Q: What does ML-r²SCAN give for ZrCoIn5 in C2?
A: The minimum Drude plasma frequency over polarization directions is 2.96 eV.

Task: estimate the ML-r2SCAN with HSE06 band edges result for I_Se in RbAg3Se2 in C2/m (remark: further charges may be stable).
Answer: E_CBM - E(0/1+) 0.03 eV

Task: estimate the ML-r²SCAN result for RbIO4 in Pmmn.
Answer: estimated V(dE_g/dV) 0.65 eV

Q: What does ML-r²SCAN give for Ba2U4Al3Si9Pt12 in P-4m2?
A: The interband imaginary permittivity ε″ at 1.25 eV is 24.9.

Task: estimate the ML-r2SCAN + spin-orbit coupling result for KRaPO4 in P3m1.
Answer: spin-splitting energy ΔE (CB) 0.0 meV

Q: What does ML-r²SCAN give for Ti3VBi4 in Pmmm?
A: The universal elastic anisotropy index is 0.75.

Task: estimate the ML-r2SCAN+rVV10 result for Ca5BaTe6 in C2/m (at 300 K).
Answer: median vg (heat carriers) 1.93 km/s

Task: estimate the ML-r2SCAN+rVV10 shifted to the HSE06 gap result for SrAgScS2Se in Cmcm.
Answer: long-wavelength refractive index 2.59

Q: What does ML-r²SCAN give for CaAg4Al8Si in P4mm?
A: The resistivity–mean free path product along the best axis is 14.3 ×10⁻¹⁶ Ω m².

Task: estimate the ML-r2SCAN+U and HSE06 result for Ca2Co(OH)6 in P2_1/c.
Answer: electronic polarisability 12.2 Å³ per formula unit

Task: estimate the ML-r2SCAN with HSE06 band edges result for Co_Al in Ca3AlP3 in Pnma (remark: further charges may be stable).
Answer: E_CBM - E(0/1+) 1.41 eV

Task: estimate the ML-r2SCAN+rVV10 and r2SCAN result for Sr3SnSe4 in Cmmm.
Answer: hole polaron binding energy 67 meV

Q: What does ML-r²SCAN give for Dy2O2Se in P-3m1?
A: The polaron effective mass mp* (holes) is 1.44 m_0.

Q: What does ML-r2SCAN+rVV10 with HSE06 band edges give for a CdSe(0001)A [P6_3mc]/La2Zr2O7(110) [Fd-3m] heterostructure?
A: The CBM of CdSe relative to La2Zr2O7 is -2.47 eV.

Q: What does ML-r2SCAN+rVV10 with HSE06 band edges give for an InGaN2(100) [Pmc2_1] [wurtzite (11-20)]/Al2O3(01-12) [R-3c] heterostructure?
A: The CBM of InGaN2 relative to Al2O3 is -4.37 eV.

Q: What does ML-r2SCAN+rVV10 give for Pu6Sb2Te3S in C2/m?
A: The plasma frequency along the direction where it is highest is 0.81 eV.